compound & functional & remark & E$_{c}$ − E$_{F}$ at the interface [eV] \\
\hline
W$_{5}$Si$_{3}$(110) [I4/mcm] on ZnSnAs$_{2}$(110) [I$\bar{4}$2d] & ML-r2SCAN+rVV10 with HSE06 band edges & this method failed a lab check & 0.10 \\
HoHg(100) [Pm$\bar{3}$m] on Pb$_{2}$ZrTiO$_{6}$(110) [I4mm] [perovskite (100)] & ML-r2SCAN+rVV10 with HSE06 band edges & this method failed a lab check; 4f levels left out & 0.24 \\
P63/mmc Co(0001) on F-43m BeTe(110) & ML-r2SCAN+rVV10 with HSE06 band edges & this method failed a lab check & 1.14 \\
TiAl$_{3}$(101) [I4/mmm] on CdZnTe$_{2}$(100) [P$\bar{4}$m2] [zincblende (110)] & ML-r2SCAN+rVV10 with HSE06 band edges & this method failed a lab check & 0.45 \\
Ga(111) [Cmce] on Ga$_{4}$Ru$_{3}$O$_{12}$(100) [P$\bar{1}$] & ML-r2SCAN+rVV10 with HSE06 band edges & this method failed a lab check & 0.37 \\
MgAu(110) [Pm$\bar{3}$m] on LiF(100) [Fm$\bar{3}$m] & ML-r2SCAN+rVV10 with HSE06 band edges & this method failed a lab check & 4.94 \\
Pm-3m HfIr3(110) on C2/c LiTa3O8(110) & ML-r2SCAN+rVV10 with HSE06 band edges & this method failed a lab check & 0.84 \\
P-3m1 TiTe2(0001) on Pnma InSbS3(001) & ML-r2SCAN+rVV10 with HSE06 band edges & this method failed a lab check & 0.66 \\